Q: What does ML-DFT-r2SCAN give for Ga4GeSb2S (space group I-4, No. 82) (temperature: 300)?
A: The mean lattice thermal conductivity with one isotope of each element at 300 K by the Boltzmann equation in r2SCAN is 9.0 W/(m K).

Task: estimate the ML-DFT-r2SCAN result for Y4ZnS7 (space group Cm, No. 8) (at 300 K).
Answer: isotopically pure lattice thermal conductivity 1.14 W/(m K)

Q: What does ML-DFT-r2SCAN give for Ti2Cu2RhBi (space group I-42d, No. 122) (at 300 K)?
A: The isotopically pure lattice thermal conductivity is 5.3 W/(m K).

Q: What does ML-DFT-r2SCAN give for Na2AgPS4 (space group P2_1, No. 4)?
A: The mean lattice thermal conductivity with one isotope of each element at 300 K by the Boltzmann equation in r2SCAN is 0.48 W/(m K).

Task: estimate the ML-DFT-r2SCAN result for C12H17NS (space group P2_1, No. 4) (at 300 K).
Answer: isotopically pure lattice thermal conductivity 1.26 W/(m K)

Q: What does ML-r2SCAN+rVV10 give for C11H8Cl4N3ORe (space group P-1, No. 2) (temperature: 300)?
A: The mean lattice thermal conductivity with one isotope of each element at 300 K by the Boltzmann equation in r2SCAN is 1.21 W/(m K).

Task: estimate the ML-DFT-r2SCAN result for SrBi2Nb2O9 (space group R3).
Answer: mean lattice thermal conductivity with one isotope of each element at 300 K by the Boltzmann equation in r2SCAN 1.35 W/(m K)

Q: What does ML-DFT-r2SCAN give for AgCd2GaTe4 (space group I-4, No. 82) (temperature: 300)?
A: The mean lattice thermal conductivity with one isotope of each element at 300 K by the Boltzmann equation in r2SCAN is 2.20 W/(m K).

Task: estimate the ML-DFT-r2SCAN result for Mg21Cd3Sb8P8 (space group P6_3cm, No. 185) (at 300 K).
Answer: isotopically pure lattice thermal conductivity 0.98 W/(m K)

Task: estimate the ML-DFT-r2SCAN result for BaVAsO5 (space group P3_121, No. 152) (at 300 K).
Answer: isotopically pure lattice thermal conductivity 1.36 W/(m K)

Task: estimate the ML-DFT-r2SCAN result for FrRh(SO4)2 (space group P-1).
Answer: mean lattice thermal conductivity with one isotope of each element at 300 K by the Boltzmann equation in r2SCAN 1.69 W/(m K)

Q: What does ML-r2SCAN+rVV10 give for Ca9LuCd3InS14 (space group P1, No. 1) (temperature: 300)?
A: The mean lattice thermal conductivity with one isotope of each element at 300 K by the Boltzmann equation in r2SCAN is 1.86 W/(m K).

Q: What does ML-r2SCAN+rVV10 give for chalcopyrite silver aluminium telluride?
A: The mean lattice thermal conductivity with one isotope of each element at 300 K by the Boltzmann equation in r2SCAN is 1.52 W/(m K).

Task: estimate the ML-DFT-r2SCAN result for MgTiNi2Bi2 (space group I-42d, No. 122) (temperature: 300).
Answer: mean lattice thermal conductivity with one isotope of each element at 300 K by the Boltzmann equation in r2SCAN 7.1 W/(m K)

Q: What does ML-r2SCAN+rVV10 give for YI3 (space group R-3) (temperature: 300)?
A: The mean lattice thermal conductivity with one isotope of each element at 300 K by the Boltzmann equation in r2SCAN is 0.76 W/(m K).

Task: estimate the ML-DFT-r2SCAN result for Ca2YGaO6 (space group C2/c, No. 15) (at 300 K).
Answer: isotopically pure lattice thermal conductivity 3.6 W/(m K)

Q: What does ML-DFT-r2SCAN give for Na5WSbSe8 (space group Fdd2)?
A: The mean lattice thermal conductivity with one isotope of each element at 300 K by the Boltzmann equation in r2SCAN is 0.314 W/(m K).

Task: estimate the ML-r2SCAN+rVV10 result for In7Fe9Te16Se8 (space group P6_3mc, No. 186).
Answer: mean lattice thermal conductivity with one isotope of each element at 300 K by the Boltzmann equation in r2SCAN 1.50 W/(m K)

Task: estimate the ML-DFT-r2SCAN result for orthorhombic Gd2TiO5 (temperature: 300).
Answer: mean lattice thermal conductivity with one isotope of each element at 300 K by the Boltzmann equation in r2SCAN 6.5 W/(m K)

Task: estimate the ML-DFT-r2SCAN result for BaOS (space group Cmce) (at 300 K).
Answer: isotopically pure lattice thermal conductivity 2.51 W/(m K)

Q: What does ML-DFT-r2SCAN give for RuOsTe4 (space group P2_12_12, No. 18) (at 300 K)?
A: The isotopically pure lattice thermal conductivity is 18.9 W/(m K).

Task: estimate the ML-DFT-r2SCAN result for MgAl3GeN5 (space group P-42_1m, No. 113) (at 300 K).
Answer: isotopically pure lattice thermal conductivity 109 W/(m K)

Task: estimate the ML-DFT-r2SCAN result for RbSrNbS4 (space group P2_1, No. 4).
Answer: mean lattice thermal conductivity with one isotope of each element at 300 K by the Boltzmann equation in r2SCAN 0.48 W/(m K)

Task: estimate the ML-r2SCAN+U result for Co2ScAlO6 (space group R3, No. 146) (at 300 K).
Answer: isotopically pure lattice thermal conductivity 24.7 W/(m K)

Task: estimate the ML-DFT-r2SCAN result for Ba6NiRu2O12 (space group C2/m, No. 12) (at 300 K).
Answer: isotopically pure lattice thermal conductivity 3.8 W/(m K)

Q: What does ML-DFT-r2SCAN give for Mg7Zn3O10 (space group Pmmm) (at 300 K)?
A: The isotopically pure lattice thermal conductivity is 13.9 W/(m K).

Task: estimate the ML-r2SCAN+rVV10 result for MgCdSe2 (space group R3m) (temperature: 300).
Answer: mean lattice thermal conductivity with one isotope of each element at 300 K by the Boltzmann equation in r2SCAN 7.8 W/(m K)

Q: What does ML-DFT-r2SCAN give for NaMgAlAs2 (space group P2/m) (temperature: 300)?
A: The mean lattice thermal conductivity with one isotope of each element at 300 K by the Boltzmann equation in r2SCAN is 3.13 W/(m K).

Q: What does ML-r2SCAN+rVV10 give for AgInHfS4 (space group P4_122, No. 91) (temperature: 300)?
A: The mean lattice thermal conductivity with one isotope of each element at 300 K by the Boltzmann equation in r2SCAN is 1.49 W/(m K).

Task: estimate the ML-DFT-r2SCAN result for Ca3Mn2Zn4As6 (space group Pnnm, No. 58) (at 300 K).
Answer: isotopically pure lattice thermal conductivity 2.05 W/(m K)

Q: What does ML-r2SCAN+rVV10 give for Y2Al2HgTe2Se5 (space group P3m1) (at 300 K)?
A: The isotopically pure lattice thermal conductivity is 2.67 W/(m K).

Task: estimate the ML-DFT-r2SCAN result for palladium aluminate (PdAl2O4) (space group P2_1/m, No. 11) (temperature: 300).
Answer: mean lattice thermal conductivity with one isotope of each element at 300 K by the Boltzmann equation in r2SCAN 35 W/(m K)